Machine-learning estimates, not calculations

1. polar orthorhombic HfO2, Sc_Hf substitution beside niobium substituting for hafnium: surrogate HSE06 binding energy (positive if they attract) (between neutral defects) 3.37 eV
2. wurtzite GaN, In on Ga's site next to Si on N's site: ML-predicted HSE06 binding energy (positive if they attract) (In_Ga(0) + Si_N(+1) → In_Ga–Si_N(+1)) 0.08 eV
3. Hf0.5Zr0.5O2 in hafnia's polar orthorhombic form, with Hf and Zr in alternate (001) planes, Cu_Hf-Ti_Hf complex: ML-estimated HSE06 binding energy for E_F pinned at the host's own trapped hole's level 0.23 eV
4. hexagonal La2O3, complex of As in place of one La atom and Ta at a La site: ML-HSE06 binding energy of the complex formed via As_La(-2) + Ta_La(0) → As_La–Ta_La(-2) 1.38 eV